Estimated by a model fitted to DFT

[ML-HSE06] A-type La2O3, interstitial F in the first coordination shell of the Y-on-La substitution (remark: shallow levels aren't counted): 0/-1 transition level relative to the CBM (downward) = 4.33 eV
[surrogate HSE06] alpha-Al2O3 (R-3c), complex of Sn at an Al site and a H_i interstitial (remark: shallow levels aren't counted): distance of the 0/-1 level below the conduction band = 1.63 eV
[surrogate HSE06] 4H-SiC, substitutional indium on the silicon sublattice beside a chromium atom occupying a silicon site (remark: shallow levels aren't counted): +1/0 transition level relative to the CBM (downward) = 2.77 eV
[ML-predicted HSE06] monoclinic ZrO2, Te_O-Ni_i complex (remark: shallow levels aren't counted): depth of the +6/+4 level below the CBM = 4.41 eV